Surrogate-model predictions

Q: What does estimated r2SCAN+rVV10 give for a Ti₂AlN(0001)/LaNi₂(110) stack?
A: The work of separation per unit area is 3.9 J/m².

Q: What does estimated r2SCAN+rVV10 give for Fm-3m Rh(110) on P63mc Ru7B3(11-20)?
A: The work of separation per unit area is 5.02 J/m².

Q: What does estimated r2SCAN+rVV10 give for In(101) on Ta2Si(112) (CuAl2 structure) (remark: this method has passed no lab check, and failed one on pairs that react)?
A: The interface separation energy is 2.27 J/m².

Task: estimate the estimated r2SCAN+rVV10 result for a TaB₂(101̄1)/Cs(110) stack.
Answer: work of separation per unit area 0.83 J/m²